Throughout this document, values are a machine-learned model's estimates of what the named functional would produce, not calculations or measurements. Some random noise has been added.

The ML-predicted r²SCAN result for the energy of segregation (dopant at the optimal interface site minus dopant in the semiconductor) of an interface between PdCu3 and Si (110) containing interstitial ruthenium (remark: an idealized interface) is about -2.0 eV.
For the pairing energy (energy cost of separating the pair) for neutral defects of Ag on Si's site next to W on Si's site in zinc-blende SiGe (F-43m, an ordered alloy), ML-predicted HSE06 yields about 0.3 eV.
In this work, the impurity-modified work of separation for Ti (0001) on VSi-terminated V3Si (001) with oxygen impurities at 8.3e14 cm⁻² where the two meet (remark: this method has passed no lab check, and failed one on pairs that react) at the ML-predicted r²SCAN+rVV10 level is about 2.89 J/m2.
The ML-predicted r²SCAN number for the dopant segregation energy (best interface site relative to the semiconductor interior, negative if the interface is preferred) of the vanadium interstitial at the interface that Si (111) forms with Lu (hcp) (remark: an idealized interface) is -3.1 eV.
Entry for a substitutional ruthenium dopant paired with an interstitial niobium atom in Si: ML-predicted HSE06 Eb for neutral pair from neutral constituents (positive = bound) = 1.7 eV.
ML-predicted HSE06 binding energy (neutral pair from neutral constituents, isolated defects minus complex) for a substitutional Si impurity at the Ti site paired with the H interstitial (Si_Ti–H_i) in rutile titanium(IV) oxide: about 1.34 eV.
For carbon on the Si sublattice at the Si (110) face beneath a layer of Nb3Sn (remark: an idealized interface), the segregation energy (energy change on moving the dopant from inside the semiconductor to its most stable interface site) expected from ML-predicted r²SCAN is about -1.2 eV.
When zinc occupying one Si site sitting between the NbAu2 film and the Si (111) surface (remark: an idealized interface) is treated with ML-predicted r²SCAN, the segregation energy (final minus initial energy as the dopant leaves the semiconductor interior for the best interface site) is -1.7 eV.
Within the ML-predicted r²SCAN+rVV10 approximation, the relaxed film-substrate work of separation for the Cr (110)/rutile-type TiO2 (100) junction incorporating sulfur impurities at 1.1e15 cm⁻² (remark: this method failed a lab check: a work of adhesion's change between two substrates) takes the value 0.4 J/m2.
Going by ML-predicted HSE06, the binding energy (positive if they attract) (between neutral defects) for a $\mathrm{Mo_{Zn}}$-$\mathrm{P_{Se}}$ pair in zinc-blende ZnSe should be about 3.1 eV.
Question: For Cr (110) on Na2O (111) with fluorine at a coverage of 0.56 ML trapped beneath the film (remark: this method failed a lab check: a work of adhesion's change between two substrates), what is the relaxed interfacial work of separation in ML-predicted r²SCAN+rVV10? Answer: 0.51 J/m2.
With ML-predicted HSE06, the binding energy (positive if they attract) (between neutral defects) for Scᵢ-Ag_{Sn} in cassiterite (SnO₂) is 5.31 eV.
When a pair made of a vacancy on the zinc sublattice and oxygen at an interstitial site in cubic ZnTe (F-43m) is treated with ML-predicted HSE06, the pairing energy (neutral pair from neutral constituents, positive means attraction) is about 0.79 eV.
As for Br on O's site next to Ni on La's site in hexagonal La2O3 (P-3m1), the pair binding energy for neutral pair from neutral constituents (energy cost of separating the pair) with ML-predicted HSE06 comes out at 1.1 eV.
ML-predicted HSE06 | a Bi–La defect pair (Bi_N–La_B) in boron nitride (BN) (No. 216) | binding energy (positive if they attract) (between neutral defects) | -1.1 eV
